Calculated results with some random noise added

Al2O3 in R-3c, Hf migration by the interstitial mechanism, corundum, charge +4; approximate r²SCAN (remark: 1 of the search's elastic bands or relaxations gave no result, which could hide a lower path); 3D migration energy barrier E_m 4.71 eV
monoclinic ZrO₂, Auᵢ diffusion, q = +3; approximate r²SCAN; (1 0 0) in-plane migration barrier 3.95 eV
fluorite-type CoSi₂, cobalt-vacancy-assisted migration of cobalt-site niobium; approximate r²SCAN; 3D migration energy barrier E_m 2.35 eV
In2O3 in Ia-3, Ti migration by the vacancy mechanism, bixbyite, on In's site, paired with a vacancy of In, charge -2; approximate HSE (remark: The lowest form's or the saddle's largest moves, in the smaller cell and then in HSE06, add up to over 0.8 Å, so HSE06's value is less sure); 3D migration energy barrier E_m 2.82 eV
rhombohedral AlLaO₃, Gaᵢ diffusion, q = +3; approximate r²SCAN; E_mig along [1 2 -1] 0.44 eV
fluorite-type CaF₂, Alᵢ diffusion, q = +1; approximate r²SCAN; 3D migration energy barrier E_m 1.38 eV
C54 TiSi₂, Hᵢ diffusion; approximate r²SCAN; E_mig along [1 1 0] 0.45 eV
Sc2O3 in Ia-3, Cl migration by the vacancy mechanism, bixbyite, on O's site, paired with a vacancy of O, charge +1; approximate r²SCAN (remark: At the lowest form or the saddle a carrier is only weakly bound, and spreads over much of the supercell); 3D migration energy barrier E_m 2.31 eV
Au in Fm-3m, In migration by the vacancy mechanism, fcc, on Au's site, paired with a vacancy of Au; approximate r²SCAN; 3D migration energy barrier E_m 0.7 eV
bixbyite Y₂O₃, oxygen-vacancy-assisted migration of oxygen-site chlorine, q = +1; approximate r²SCAN (remark: At the highest saddle the closed shell isn't the lowest electronic state; If the spin changes on the way, to 2 unpaired electrons, the barrier in r2SCAN could be as low as 2.29 eV); 3D migration energy barrier E_m 2.31 eV
W in Im-3m, Ge migration by the vacancy mechanism, bcc, on W's site, paired with a vacancy of W; approximate r²SCAN; 3D migration energy barrier E_m 2.09 eV
anatase TiO₂, Alᵢ diffusion, q = +3; approximate r²SCAN; 3D migration energy barrier E_m 1.13 eV